Estimates for ideal, clean interfaces

According to estimated r2SCAN+rVV10, tetragonal SmSF(001) with a cubic TaN(100) overlayer (remark: this method failed a lab check: work of separation) has a work per unit area to separate the interface into two free surfaces of 1.37 J/m^2.